# ML estimates (not simulated directly)

amorphous (ZrO2)0.76(TiO2)0.24 by ML-r2SCAN with HSE06's shift (remark: a learned potential made the glass; this method failed a lab check) -> predicted Tauc gap energy ET 4.40 eV